# Predictions of a model fitted to DFT for real and hypothetical materials (not first-principles results)

According to ML-r²SCAN, glassy GeAsTe (atomic ratio Ge:As:Te = 50:13:37) (remark: a learned potential made the glass) has an ε(0) of 28.